Surrogate-model predictions

At the ML-predicted r2SCAN+rVV10 level, ditungsten carbide (111) on top of cadmium uranate (010) (remark: this method failed a lab check: work of separation) shows a W_sep of 2.5 J/m². At the ML-predicted r2SCAN+rVV10 level, MgAg(100) on top of Zr₅Si₃(101̄0) shows a W_sep of 2.8 J/m². At the ML-predicted r2SCAN+rVV10 level, NbIr₃(110) on top of antimony telluride (0001) (remark: this method failed a lab check: work of separation) shows a W_sep of 2.5 J/m². At the ML-predicted r2SCAN+rVV10 level, magnesium(0001) on top of BaMoO₃(100) shows a W_sep of 1.6 J/m². According to ML-predicted r2SCAN+rVV10, indium bismuthide (001) on top of PrHg(100) has a W_sep of 1.7 J/m². According to ML-predicted r2SCAN+rVV10, HfIr₃(111) on top of rubidium chloride (100) (remark: this method failed a lab check: work of separation) has a W_sep of 0.6 J/m². According to ML-predicted r2SCAN+rVV10, Fm-3m HoS(100) on Fm-3m Co2MnAl(110) has a W_sep of 2.1 J/m². According to ML-predicted r2SCAN+rVV10, Y₃Ge₅(010) on top of Hf₃Si₂(100) has a W_sep of 2.6 J/m². According to ML-predicted r2SCAN+rVV10, dimolybdenum boride (211) on top of antimony selenide (101) (remark: this method failed a lab check: work of separation) has a W_sep of 2.4 J/m². At the ML-predicted r2SCAN+rVV10 level, the Sr-terminated cubic perovskite-type strontium molybdate(IV) (001)/nickel monoaluminide (110) interface (remark: this method has passed no lab check, and failed one on pairs that react) shows a W_sep of 1.2 J/m². According to ML-predicted r2SCAN+rVV10, lead(100) on top of germanium(100) (remark: this method failed a lab check: work of separation) has a W_sep of 1 J/m². According to ML-predicted r2SCAN+rVV10, tantalum(110) on top of barium nickelate (112̄0) (remark: this method failed a lab check: work of separation) has a W_sep of 4.9 J/m². According to ML-predicted r2SCAN+rVV10, titanium trialuminide (101) on top of cobalt disilicide (111) has a W_sep of 3.2 J/m². At the ML-predicted r2SCAN+rVV10 level, dysprosium dihydride (111) on top of PtIn₂(110) shows a W_sep of 1.7 J/m². At the ML-predicted r2SCAN+rVV10 level, titanium digermanide (001) on top of iron(100) shows a W_sep of 3.8 J/m². At the ML-predicted r2SCAN+rVV10 level, Cu₁₅Si₄(110) on top of Pt₅Se₄(001) shows a W_sep of 2.1 J/m². At the ML-predicted r2SCAN+rVV10 level, KNdTe₂(0001) on top of gallium(II) sulfide (0001) shows a W_sep of 0.2 J/m². According to ML-predicted r2SCAN+rVV10, the γ-LiAlO2-type lithium aluminate (100)/hafnium(0001) interface (remark: this method failed a lab check: a work of adhesion's change between two substrates) has a W_sep of 0.9 J/m². According to ML-predicted r2SCAN+rVV10, P6/mmm BaAg5(0001) on P-3m1 Ni2In3(0001) has a W_sep of 1.9 J/m². According to ML-predicted r2SCAN+rVV10, Ca₂ZnN₂(001) on top of yttrium nitride (100) has a W_sep of 2.2 J/m². According to ML-predicted r2SCAN+rVV10, zirconium monosilicide (111) on top of Pd₇Se₄(010) has a W_sep of 2.7 J/m². According to ML-predicted r2SCAN+rVV10, Pbcn W2C(010) on Fm-3m Al(110) has a W_sep of 4.1 J/m². At the ML-predicted r2SCAN+rVV10 level, the orthorhombic perovskite-type strontium stannate (001)/aluminum(111) interface (remark: this method failed a lab check: a work of adhesion's change between two substrates) shows a W_sep of 2.2 J/m². At the ML-predicted r2SCAN+rVV10 level, silicon ditelluride (0001) on top of nickel nitride (0001) shows a W_sep of 2.6 J/m².